| formula | case | theory | remark | transition level above valence band (+1/0) [eV] |
|---|---|---|---|---|
| cotunnite-type calcium fluoride | Th substituting for Ca | ML-HSE | further charges may be stable | 8.10 |